Machine-learning estimates, not calculations

Within estimated r²SCAN+rVV10, fcc Cu(100) on top of defect chalcopyrite ZnAl2Se4(001) (remark: this method failed a lab check: work of separation) is found to have a work of interfacial separation of 1.31 J/m².
CsCl-type YbPd(110) on top of hexagonal BaNiO3(11-20) was studied in estimated r²SCAN+rVV10 (remark: this method failed a lab check: work of separation), where its work of interfacial separation equals 2.24 J/m².